Machine-learning estimates, not calculations

Crystal  Symmetry  Case  Functional  Migration barrier [eV]
3C-SiC  -  diffusion of the Ba_Si-V_Si complex, doubly negative  surrogate DFT-HSE06  4.54
bcc Ta  -  diffusion of the P_Ta-V_Ta complex  estimated DFT-r2SCAN  1.06
SnO2  P42/mnm  Ta migration by the interstitial mechanism, rutile, charge +2  ML-predicted DFT-HSE06  1.7
wurtzite AlN  -  diffusion of interstitial Ge, doubly positive  ML-predicted DFT-r2SCAN  1.02
SrTiO3  I4/mcm  As migration by the interstitial mechanism, tetragonal, charge +1  ML-predicted DFT-HSE06  1.17
β-Ga2O3  -  diffusion of interstitial Ta, singly positive  ML-predicted DFT-HSE06  1.3
zinc-blende CdTe  -  diffusion of interstitial Sn, net charge 0  ML-DFT-HSE06  0.63
anatase TiO2  -  diffusion of the Ni_Ti-V_Ti complex, doubly positive  ML-predicted DFT-HSE06  2.57
ordered zinc-blende Si0.5Ge0.5  -  diffusion of interstitial Bi, triply positive  surrogate DFT-r2SCAN  1.73
zinc-blende ZnS  -  diffusion of interstitial Zr, net charge 0  ML-predicted DFT-r2SCAN  1.18
monoclinic ZrO2  -  diffusion of interstitial Co, doubly positive  surrogate DFT-r2SCAN  3.16
zinc-blende ZnSe  -  diffusion of the Ti_Zn-V_Zn complex, net charge 0  estimated DFT-r2SCAN  1.52